Properties predicted by machine learning (not simulated directly)

When YGa₂(101̄1) [P6/mmm] on a RbErO₂(101̄4) [R3̄m] substrate is calculated with ML-r²SCAN+rVV10 with HSE06 band edges (remark: this method failed a lab check; 4f levels left out), the p-type barrier height is 3.38 eV.